Machine-learning estimates, not calculations

According to ML-predicted r²SCAN+rVV10, Y6WO12(11-20) with a NbAs(101) overlayer (remark: this method failed a lab check: work of separation) has a work of separation (WoS) of 1.3 J/m^2.
At the ML-predicted r²SCAN+rVV10 level, PdHg(101) with an Y3Ge5(001) overlayer shows a work of separation (WoS) of 2 J/m^2.